Machine-learning estimates, not calculations

YF3, F-site S with an adjacent F vacancy [+2], orthorhombic | surrogate r2SCAN | kinetic barrier to long-range diffusion 1.01 eV
Si2N2O, -2 state of Ge on interstitial sites, orthorhombic | surrogate r2SCAN | hopping barrier for long-range diffusion 1.03 eV
zinc-blende GaAs, Hf on interstitial sites in charge state +2 | estimated HSE06 | diffusion barrier 1.83 eV
fluorite CaF2, Au(i)^-1 | ML-predicted r2SCAN | kinetic barrier to long-range diffusion 1.06 eV
MoS2, W_i with charge 0, bulk 2H | ML-predicted r2SCAN | hopping barrier for long-range diffusion 1.38 eV
La2O3 (space group P-3m1), migration of interstitial P, hexagonal, charge +3 | ML-r2SCAN | activation energy for migration 1.68 eV
ZnSe (space group F-43m), migration of interstitial nickel, zinc-blende, charge +2 | estimated r2SCAN | long-range migration barrier 0.53 eV
HfO2, Cu_i, q = 0, polar orthorhombic | ML-r2SCAN | migration barrier 1.17 eV